Estimated by a model fitted to DFT

estimated HSE06 predicts that the Be_Ga substitutional defect next to the Mn_i defect in β-Ga2O3 in C2/m (remark: shallow levels aren't counted) has a +1/0 level relative to the VBM of 3.24 eV.

estimated r2SCAN gives Pt_int [0] in bixbyite In2O3 an energy barrier for diffusion (excluding formation) of 1.26 eV.

ML-estimated HSE06 predicts that Al on Hf's site next to Sr on Hf's site in m-HfO2 (remark: shallow levels aren't counted) has a transition level above valence band (-1/-3) of 1.98 eV.

ML-predicted HSE06 predicts that the Cl_O-Zr_i pair in monoclinic ZrO2 has an equilibrium binding energy at mid-gap of -0.36 eV.

ML-HSE06 predicts that a nearest-neighbor pair of a Zn_C substitution and a S_C substitution in 4H-SiC has a binding energy (positive if they attract) (S_C(+2) + Zn_C(0) → S_C–Zn_C(+2)) of 0.47 eV.

surrogate HSE06 predicts that an extra, interstitial Fe atom beside Te at an As site in CuAu-I ordered InGaAs2 in P-4m2 (an ordered alloy) has an energy released by the reaction Te_As(+1) + Fe_i(0) → Te_As–Fe_i(+1) of 0.03 eV.

ML-HSE06 predicts that Ca substituting for Ga as a nearest neighbour of La substituting for Ga in zinc-blende GaP in F-43m has a binding energy (Fermi level at the conduction band's bottom) of -0.05 eV.

ML-predicted HSE06 predicts that Mg replacing an Al atom next to an extra, interstitial C atom in sapphire (Al2O3) (remark: shallow levels aren't counted) has a E(-1/-2) − E_VBM of 5.66 eV.